Estimates, from a fitted model

# ML-estimated band gap energy [eV]
BeGeAs2, 1.44
Ba3Mg2C3IN7, 3.81
TlPtRhO4, 1.09
Cs4Bi2Ge0.8P0.2Cl12, 2.74
Al0.84Ga0.16N [#186], 5.44
VS3, 0.92
CrRb(PS3)2, 1.82
BBaNaS3 [#14], 3.50